K₄CdV₅O₁₅Cl (P4, No. 75) by ML-r2SCAN+rVV10 => isotopically pure average lattice thermal conductivity at 300 K (r2SCAN, BTE) 0.9 W m-1 K-1
non-crystalline Se-Sb-In-Ge (31 at.% Sb, 16 at.% In and 15 at.% Ge, balance Se) by ML-r2SCAN+rVV10 (remark: a learned potential made the glass) => formation energy -0.2 eV per atom
junction between β-(Al₀.₇₅Ga₀.₂₅)₂O₃ and β-AlIn₀.₂₅Ga₀.₇₅O₃ (substrate: β-Ga₂O₃(2̄01)) by an ML model of a dielectric-dependent hybrid with spin–orbit coupling (remark: this method failed a lab check) => conduction band offset Ec(β-AlIn₀.₂₅Ga₀.₇₅O₃) − Ec(β-Al₁.₅Ga₀.₅O₃) -0.6 eV
Ag₂InAlTe₄ (I4̄, No. 82) by ML-r²SCAN => predicted energy band gap 1.0 eV
La₃In₂Al₄ (C2/m, No. 12) by ML-r²SCAN => ħω_p 3.0 eV
SrCa₃CdO₅ (Immm, No. 71), (011) slab by ML-r²SCAN => E_surf 1.0 J m⁻²
NdNi4In (F-43m) by ML-r²SCAN => ħω_p 2.9 eV
junction between Ge and AlAsSb (Sb content 6.25%) (substrate: Si₀.₃₇₅Ge₀.₆₂₅(001)) by ML-HSE06 with spin–orbit coupling (remark: this method failed a lab check) => conduction band offset Ec(AlAs₀.₉₃₇₅Sb₀.₀₆₂₅) − Ec(Ge) -0.2 eV
Cs₂NaAlH₆ (Fm3̄m, No. 225) by ML-r²SCAN => effective mass (holes) 1.4 m0
Zn₇Fe₂₁Si₄ (I4/mmm, No. 139), (001) slab by an ML model of the study of adsorption in HSE06 (starting from r2SCAN's structures) => H adsorption energy (HSE06) -0.2 eV
TlSc₅O₈ (C2/m, No. 12), interstitial H atom by ML-DD-RSH-CAM (remark: further charges may be stable) => ε(0/−) − Ev 4.1 eV
K3NbO4 (I-43m), O vacancy by ML-DD-RSH-CAM (remark: further charges may be stable) => ε(+/0) − Ev 5.3 eV
Mn₁₀Mo₂Se₂S₁₅ (P4̄3m, No. 215) by ML-r²SCAN => modulus of elasticity in shear 14 GPa
Sc₃Si₄MoCa₈ (R3̄m, No. 166), (011̄2) slab by ML-RPBE => hydrogen adsorption energy calculated with the RPBE functional -0.8 eV
junction between β-Al₀.₅In₀.₂₅Ga₁.₂₅O₃ and β-Al₀.₅In₀.₅GaO₃ (substrate: β-AlIn₀.₂₅Ga₀.₇₅O₃(001)) by an ML model of a dielectric-dependent hybrid with spin–orbit coupling (remark: this method failed a lab check) => valence band offset Ev(β-Al₀.₅In₀.₂₅Ga₁.₂₅O₃) − Ev(β-Al₀.₅In₀.₅GaO₃) -0.2 eV
BaSO4 (P4/nmm) by ML-r2SCAN+rVV10 => me* 0.6 m0
Ag2Te (P21/c), Te migration by the interstitial mechanism, path: the easiest by ML-r2SCAN on a learned potential's paths => barrier height for migration 0.3 eV
La2YAl13Pt7 (Cmcm) by ML-r²SCAN => ħω_p 3.6 eV
orthorhombic Sb₂S₃(100) deposited on monoclinic AlGa₃N₄(010) [wurtzite (11-20)] by ML-r2SCAN+rVV10 (remark: this method failed a lab check) => work of separation 0.6 J m⁻²
monolayer SnS2 on V(110) by ML-r2SCAN+rVV10 with HSE06 band edges (remark: this method failed a lab check) => ΦBn 1.0 eV
Cd (Fm3̄m, No. 225), single molybdenum impurity atom by ML-r²SCAN => heat of solution ΔH_sol from the pure element 2.4 eV
TiNH (P-62m) by ML-TASK => predicted energy band gap 0.4 eV
MgGa2C2 (P-3m1) by an ML model of an optimally tuned hybrid => predicted energy band gap 1.8 eV
non-crystalline Se-Ge-Sb (23 at.% Ge and 16 at.% Sb, balance Se) by ML-r2SCAN+D3 (remark: a learned potential made the glass) => predicted band gap (tail states excluded) 1.6 eV